Estimates, from a fitted model

ZnTm2Si2Se7S has an ML-estimated formation enthalpy per atom of -1.20 eV/atom.